Estimated by a model fitted to DFT

Crystal & Functional & Remark & Work of separation [J/m²] \\
\hline
P63/mmc Nb2AlC(0001) on Pnnm PtO2(100) & ML-r2SCAN+rVV10 & this method failed a lab check: work of separation & 5.69 \\
Ag$_2$O$_3$(010) grown on cubic CuI(110) & ML-r2SCAN+rVV10 & - & 1.34 \\
TaN(11$\bar{2}$0) (P$\bar{6}$2m) grown on MgF$_2$(100) & ML-r2SCAN+rVV10 & this method failed a lab check: work of separation & 1.27 \\
Ta$_4$AlC$_3$(0001) grown on NbSi$_2$(10$\bar{1}$0) & ML-r2SCAN+rVV10 & - & 4.07 \\
LuPd(100) grown on ZrB$_2$(10$\bar{1}$1) & ML-r2SCAN+rVV10 & - & 2.99 \\
CaMg$_2$Sb$_2$(0001) grown on CdCl$_2$(0001) & ML-r2SCAN+rVV10 & - & 0.28 \\
Pb(111) on TaN-ended Ta2N(10−11) (ε-Fe2N structure) & ML-r2SCAN+rVV10 & this method has passed no lab check, and failed one on pairs that react & 1.55 \\
Im-3m Cs(111) on P-3m1 BaMg2P2(0001) & ML-r2SCAN+rVV10 & this method failed a lab check: work of separation & 0.28 \\
Pt(001) on N-ended MoN(11−20) (δ-MoN structure) & ML-r2SCAN+rVV10 & this method has passed no lab check, and failed one on pairs that react & 2.39 \\
TeO$_3$(01$\bar{1}$2) grown on cubic ZnS(110) & ML-r2SCAN+rVV10 & - & 1.45 \\
YIr$_2$(110) grown on Cs$_2$TeCl$_6$(110) & ML-r2SCAN+rVV10 & this method failed a lab check: work of separation & 1.42 \\
ThGe(100) grown on WN(10$\bar{1}$0) & ML-r2SCAN+rVV10 & - & 1.76 \\